At the ML-r2SCAN meta-GGA level, SrRu$_{4}$Al$_{12}$ (space group P$\bar{1}$) shows an E of 172 GPa. According to ML-r2SCAN meta-GGA, La$_{2}$Co$_{3}$MgGa$_{4}$ (space group P$\bar{4}$m2) has a visible light transmittance of a 10 nm film of 26.6 %. According to ML-r2SCAN+rVV10, Cs3Sr2Cl7 (space group Cmmm) has a ΔE to next CB of 0.43 eV. According to ML-r2SCAN meta-GGA, YbMgTiV$_{4}$Ni$_{12}$ (space group P$\bar{6}$m2) has an average speed of sound of 3.25 km s⁻¹.